Learned estimates of DFT results for possibly hypothetical materials.

We ran ML-r²SCAN on Na₂CeAs₂ in P3̄m1 and found that its net magnetic moment is 0.000 μB/atom. We ran ML-HSE06 on GaZr₃N₅ in Cmcm and found that its density is 6.19 g/cm³. When C₄H₄Mn₃O₁₀As₂ in P1̄ is calculated with ML-HSE06, the estimated least direct gap is 4.30 eV. We ran ML-r2SCAN+rVV10 and r2SCAN on Cs4Sb2Au4Se7S in P-31c and found that its strongest infrared line is 248 cm-1.